Estimates, from a fitted model

# ML-estimated Debye temperature [K]
Nb<sub>2</sub>CN: 651
S<sub>0.15</sub>O<sub>0.85</sub>: 187
Li<sub>15</sub>SmGa<sub>3</sub>AsO<sub>16</sub>: 584
Ba2ReFeS6: 245
Fe0.85Co0.15Se: 215
Pb<sub>0.61</sub>Sn<sub>0.39</sub>Te: 181
SrZnSiO4: 443
MgPd<sub>1.17</sub>Pt<sub>0.08</sub>Sb: 272
Ca<sub>4</sub>Pt<sub>3</sub>N<sub>10</sub>: 360
Zr2SiCo3: 447
CaBiO<sub>3</sub> (P6<sub>3</sub>/mmc, #194): 360
Nb<sub>2</sub>CPb: 297